Estimates only: a machine-learned model predicted what each named method would give, and no value below is a calculation or measurement. Some random noise has been added.

Applied to RuAl(110) in contact with YF3(001) (β-YF3 structure) across an interface containing P at 1/2 monolayer coverage (remark: this method failed a lab check: a work of adhesion's change between two substrates), ML-estimated r2SCAN+rVV10 gives the work of separation after relaxation as 0.3 J/m².
The relaxed separation work (lower of the values for leaving the impurity on the film or on the substrate) for the interface between Al3Sc(111) and molybdenum disilicide-type WSi2(001) containing 6.1 atoms of N per square nanometre (remark: this method has passed no lab check, and failed one on pairs that react), according to ML-estimated r2SCAN+rVV10, is about 2.6 J/m².
With exchange and correlation described by ML-estimated r2SCAN, the relaxed interfacial work of separation for Cu(111) deposited over 1/2 ML of C on Sr2TiO4(001) (K2NiF4 structure) (remark: not checked against measurements) is about 1.0 J/m².
For reference, the ML-estimated r2SCAN relaxed work of separation (cost per unit area of detaching the film, with the impurity on the more favourable face) for an interface holding 5.2e14 atoms/cm² of F between Co(0001) and Y2SiO5(001) (X2 oxyorthosilicate structure) (remark: not checked against measurements) is 1.3 J/m2.
The table lists the ML-estimated r2SCAN work of separation (relaxed, with the impurity staying on whichever surface gives the lower energy) for Al2O3(100) (β-gallia structure) covered first with 6.1 atoms of B per square nanometre and then with RuAl(110) (remark: not checked against measurements) as 0.21 J/m2.
The ML-estimated r2SCAN+rVV10 result for the relaxed work of separation (impurity left on the energetically preferred surface) of the Au(111)-on-TiSi2(010) (C49 structure) interface carrying Cl at 11.2 atoms per nm² (remark: this method has passed no lab check, and failed one on pairs that react) is 0.45 J/m2.
Using ML-estimated r2SCAN+rVV10, we find that the work of separation for an overlayer of Cr(110) on TiSi-ended Mn5Si3-type Ti5Si3(10-11) with 13.1 H atoms per square nanometre at the buried interface (remark: this method has passed no lab check, and failed one on pairs that react) is about 2.4 J/m2.
Property: relaxed work of adhesion; system: LaPO4(010) (monazite structure) coated with W(110), with O at an areal density of 11.6 nm^-2 at the boundary (remark: not checked against measurements); ML-estimated r2SCAN value: 0.3 J/m².
Q: What is the ML-estimated r2SCAN+rVV10 work of separation after relaxation for the Nb(110)/Ti-ended Ti2AlN(0001) (211 MAX structure) stack with 2.6e14 atoms/cm² of F between the layers (remark: this method has passed no lab check, and failed one on pairs that react)? A: 3.4 J/m².
We consider Ni(111) on spinel-type MgGa2O4(001) with 5.8 H atoms per square nanometre between them (remark: this method failed a lab check: a work of adhesion's change between two substrates), for which the ML-estimated r2SCAN+rVV10 work of separation (relaxed separated slabs minus the joined interface, per unit area, with the impurity on its preferred side) is 0.71 J/m2.
With exchange and correlation described by ML-estimated r2SCAN, the work of separation (relaxed, with the impurity staying on whichever surface gives the lower energy) for the Sn(100)-on-rock salt-type TaN(001) interface carrying S at a coverage of 1.20 ML (remark: not checked against measurements) is about 0.41 J/m2.
According to ML-estimated r2SCAN, the relaxed film-substrate work of separation for Cu(001) deposited over 1.1e15 O atoms per square centimetre on ruthenium diboride-type RuB2(110) (remark: not checked against measurements) equals 1.0 J/m².
The entry for Au(001) bonded to C-ended tungsten carbide-type WC(0001) with 0.55 ML of O in between (remark: not checked against measurements) records the ML-estimated r2SCAN work of adhesion (energy per area to part the interface into relaxed surfaces, leaving the impurity where the energy is lower) as 0.5 J/m2.
Entry for Be(0001) on B-ended TaB2(0001) (aluminium diboride structure) with Ti at 1/4 monolayer coverage between them (remark: this method has passed no lab check, and failed one on pairs that react): ML-estimated r2SCAN+rVV10 separation energy per unit area (after relaxation, impurity kept on the side that minimizes the energy) = about 2.6 J/m².
Property: work of separation after relaxation; system: a film of AgMg(110) on fluorite-type CoSi2(111) with 4.9e14 N atoms per square centimetre at the interface (remark: not checked against measurements); ML-estimated r2SCAN value: 2.27 J/m2.
With ML-estimated r2SCAN+rVV10, the impurity-modified work of separation for Pt(111) bonded to CaF2(111) (fluorite structure) with F at a dose of 3.4e14 cm^-2 in between (remark: this method failed a lab check: a work of adhesion's change between two substrates) is 0.7 J/m².
The ML-estimated r2SCAN work of separation after relaxation for an overlayer of Sb(0001) on ruthenium diboride-type RuB2(110) with an amount of F equivalent to 0.62 ML at the buried interface (remark: not checked against measurements) is 0.4 J/m2.
